Surrogate-model predictions

hafnium(IV) silicate [I4$_1$/amd, no. 141], C$_{\mathrm{O}}$-Al$_{\mathrm{Si}}$ associate by surrogate hybrid DFT (HSE06) (remark: shallow levels aren't counted) → transition level ε(0/-) measured down from the CBM 3.62 eV